Approximate values from a learned model for known or invented materials:

[ML-DFT-r2SCAN] BiP5O14 [Pnma]: electron effective mass = 2.40 m₀
[ML-DFT-PBEsol] HfTa6Sn6 [P6/mmm]: formation energy per atom = -0.14 eV per atom
[ML-r2SCAN+rVV10] amorphous Zr52Sn48 oxynitride with 5% N (remark: a learned potential made the glass): mass per unit volume = 5.99 g/cm³
[ML-r2SCAN+rVV10] 1L-PdS2 in contact with Tl(0001): energy per unit area to separate the interface into unrelaxed slabs = 0.52 J/m2
[ML-DFT-HSE06] monoclinic ordered GeSe0.5S0.5 [P2_1/c, No. 14], S vacancy (V_S) (remark: further charges may be stable): ε(−/0) − Ev = 0.99 eV
[ML-DFT-HSE06] a-Ge–Si–Sb–Se (18 at.% Ge, 11 at.% Si, 39 at.% Sb and 32 at.% Se) (remark: a learned potential made the glass): predicted bandgap without tail states = 1.48 eV
[ML-DFT-r2SCAN] La17Bi6ScO36 [P1]: electron effective mass = 2.18 m₀
[ML-DFT-r2SCAN] amorphous SiO2/HfO2 with a mixed-oxide dipole layer (75% Li, 25% Nb) (remark: a learned potential made the glass; this method failed a lab check; the HfO2 is largely crystalline): Vt shift = -0.805 V
[an ML model of the study of adsorption in HSE06 (starting from r2SCAN's structures)] TeBi3 [Cmcm], (131) surface: E_ads of CO (HSE06) = -0.09 eV
[an ML model of a dielectric-dependent hybrid+SOC] LaInO3/PbZr0.75Sn0.25O3 on LaGaO3(001) (remark: this method failed a lab check): conduction-band offset (PbZr0.75Sn0.25O3 minus LaInO3) = -1.34 eV
[ML-DFT-r2SCAN] orthorhombic Ta2O3F3 [Pmmm, No. 47]: predicted electronic band gap = 0.00 eV
[ML-DFT-r2SCAN] a-LaAlHfON (21.6 at.% La, 16.4 at.% Al, 8.9 at.% Hf, 9.6 at.% O and 43.5 at.% N) (remark: a learned potential made the glass): static relative permittivity εr = 22.2
[ML-HSE06+SOC] In0.625Ga0.375As0.75Sb0.25–In0.4375Al0.5625As0.6875Sb0.3125 heterointerface on InAs(001) (remark: this method failed a lab check): valence-band offset (In0.625Ga0.375As0.75Sb0.25 minus In0.4375Al0.5625As0.6875Sb0.3125) = 0.19 eV
[an ML model of the study of adsorption in HSE06+D4 (starting from r2SCAN's structures)] (101) tetragonal Ru5Ba2O9 surface [P4/mmm, No. 123]: ΔE_ads(OH) at the HSE06-D4 level = -0.71 eV
[ML-r2SCAN with hybrid band edges] a-Al0.7Ta0.3O1.8/1L-WSe2 (remark: a learned potential made the glass; this method failed a lab check): ΔEc (barrier for electrons) = 1.02 eV
[ML-r2SCAN+rVV10] a-Ge–Si–Se (47 at.% Ge, 17 at.% Si and 36 at.% Se) (remark: a learned potential made the glass): E_form = -0.05 eV per atom